Estimates, from a fitted model

Columns: ML-estimated ionization potential I_p [electronvolts]; ML-estimated formation enthalpy [eV per atom]
In2O: 4.84 -0.89
C6K2Li3N6Na: 7.68 -0.32
Ca2In6S11: 6.64 -1.11
CuSbTe2: 5.18 -0.13
Hf2N2S: 6.56 -1.99
GeO: 5.73 -1.41
CsH6K2N3: 3.36 -0.34
Li3Ge3N5: 5.80 -0.57